Surrogate-model predictions

Calculations on Zr_i(+2) in orthorhombic YF3 with estimated r2SCAN yield an activation energy for migration of 1.6 eV.
With estimated r2SCAN, we obtain for vacancy-mediated tantalum diffusion in GaN in P63mc (wurtzite, on Ga's site, paired with a vacancy of Ga, charge -3) a migration barrier of 2.5 eV.
With surrogate r2SCAN, we obtain for Re interstitial carrying total charge +1 in BN (hexagonal) a hopping barrier for long-range diffusion of 0.55 eV.
Calculations on the +3 state of Mn on interstitial sites in SiC in F-43m (3C) with ML-predicted r2SCAN yield a rate-limiting migration barrier of 3.22 eV.
With estimated HSE06, we obtain for Sn on the Ge site paired with a Ge vacancy with charge +2 in Ge in Fd-3m (diamond-cubic) a migration barrier of 1.39 eV.
Calculations on the Ru interstitial with charge +1 in ZrO2 (tetragonal) with estimated r2SCAN yield a migration barrier of 2.22 eV.
With estimated HSE06, we obtain for Pt migration by the interstitial mechanism in BAs in F-43m (zinc-blende, charge 0) a kinetic barrier to long-range diffusion of 1.15 eV.
Calculations on the interstitial I atom, q = +1 in SiO2 in P3221 (α-quartz) with estimated HSE06 yield a diffusion barrier of 0.57 eV.
Calculations on Cr_int in the +2 charge state in HfO2 (polar orthorhombic) with estimated HSE06 yield a long-range migration barrier of 2.88 eV.
Calculations on the 0 state of the interstitial N atom in zinc-blende CdTe with estimated r2SCAN yield a rate-limiting migration barrier of 0.78 eV.
Calculations on interstitially diffusing Pt in charge state +1 in Si3N4 in P63/m (β-phase) with ML-predicted HSE06 yield a migration barrier of 0.58 eV.
Calculations on interstitial Al atoms [-1] in GeO2 in P3121 (α-quartz) with ML-estimated HSE06 yield an energy barrier for diffusion (excluding formation) of 1.99 eV.